{"formula": "Ba2PbSO6 (001) surface", "sg": "Pmm2, no. 25", "xc": "ML-r2SCAN", "surface energy γ [J/m2]": 0.41}
{"formula": "BeB2S4 (121) surface", "sg": "P4_2/m, no. 84", "xc": "ML-r2SCAN", "surface energy γ [J/m2]": 0.25}